Output of a DFT surrogate for known or invented materials (not simulated directly).

Sc6Si2AsSe3 (C2/m), neutral Si vacancy, in the silicon-rich limit by ML-r²SCAN+rVV10 → formation enthalpy 2.54 eV
Ir2Al9 (P21/c), neutral Al vacancy, in the aluminum-rich limit by ML-r2SCAN → formation enthalpy 1.57 eV
SbSi4Se8 (F-43m), neutral Sb vacancy, in the antimony-rich limit by ML-r2SCAN → formation enthalpy -0.36 eV
cubic double perovskite Ba2CeIrO6, neutral O vacancy, in the oxygen-rich limit by ML-r2SCAN → formation enthalpy 4.15 eV
BaSrHgAs3 (Fmmm), neutral Hg vacancy, in the mercury-rich limit by ML-r2SCAN → formation enthalpy 0.85 eV
Sc2Se2S (C2/m), neutral S vacancy, S-rich by ML-r2SCAN → formation enthalpy 4.33 eV
CaZn2 (I-42m), neutral Zn vacancy, in the zinc-rich limit by ML-r2SCAN → formation enthalpy 0.96 eV
Co2C (Pnnm), neutral Co vacancy, Co-rich by ML-r2SCAN → formation enthalpy 1.26 eV